Predictions of a model fitted to DFT for materials that may not exist (not first-principles results).

* 49.4ZrO2–23.5Al2O3–27.2HfO2 glass (mol%): ML-r²SCAN+rVV10 (remark: a learned potential made the glass) formation energy -3.53 eV/atom
* TbDy2Pd [Pnma]: ML-r²SCAN bulk modulus 56 GPa
* Sr4SSe3 [Pmn21], (0 1 0) facet: ML-r²SCAN ionization potential 4.54 eV
* B15Sb7ClO21F31 [P2]: ML-HSE06 predicted band gap 4.38 eV